formula  symmetry  theory  result
Sr₂AuO₃  #63  ML-HSE06  high-frequency dielectric constant ε∞ 4.37
BaCa₂Ag₃Rh₃F₁₈  #14  ML-HSE06  high-frequency dielectric constant ε∞ 2.69
AgGe₂O₂(AsO₄)  #15  ML-HSE06  high-frequency dielectric constant ε∞ 3.48
KPa2O5F  P4/mmm  ML-HSE06  high-frequency dielectric constant ε∞ 3.51
Bi2Te2O9  Pbcn  ML-HSE06  high-frequency dielectric constant ε∞ 4.54
Na₃Y₃ZrS₈  #166  ML-r²SCANh  high-frequency dielectric constant ε∞ 4.81
ZnBeGeSiN₄  #82  ML-r2SCAN  ε∞ (r2SCAN) 4.94
GaSe₃  #11  ML-r2SCAN  ε∞ (r2SCAN) 8.7
Mg₃F₇O₁₃Br  #219  ML-r²SCAN+U and HSE06  high-frequency dielectric constant ε∞ 2.14
Ag₂SnSiSe₄  #82  ML-r2SCAN  ε∞ (r2SCAN) 9.1
BaCu₂P₂S₆  #2  ML-r²SCAN and r²SCAN+rVV10  high-frequency dielectric constant ε∞ 5.75
Ba4Hg2Ge2Te2N2O13  P212121  ML-HSE06, on the structure from r²SCAN  high-frequency dielectric constant ε∞ 3.61
RbTi₃O(PO₄)(P₂O₇)₂  #8  ML-r2SCAN  high-frequency dielectric constant ε∞ 3.23
Ba4PdSe3  P-6m2  ML-r²SCAN and r²SCAN+rVV10  high-frequency dielectric constant ε∞ 6.53
TmAgMo2O8  P2/c  ML-r²SCAN and HSE06  high-frequency dielectric constant ε∞ 4.62
BaMnS₃  #194  ML-r2SCAN  ε∞ (r2SCAN) 10.1
MgZn7Cd2Te10  Cc  ML-HSE06  high-frequency dielectric constant ε∞ 7.05
MgAlVS₄  #15  ML-r2SCAN  ε∞ (r2SCAN) 7.04
Ca₄SrAl₂Si₃O₁₄  #1  ML-r2SCAN  high-frequency dielectric constant ε∞ 2.86
Pb₂ZrTcO₆  #14  ML-r2SCAN  ε∞ (r2SCAN) 7.40
SrCaAuSb  F-43m  ML-r²SCAN and r²SCAN+rVV10  high-frequency dielectric constant ε∞ 25.3
Ba2ZnS3  Pnma  ML-HSE06  high-frequency dielectric constant ε∞ 4.87
PbCuAl₂Te₄  #7  ML-r2SCAN  ε∞ (r2SCAN) 9.2
Ba₃AlN₃  #14  ML-r2SCAN  high-frequency dielectric constant ε∞ 6.55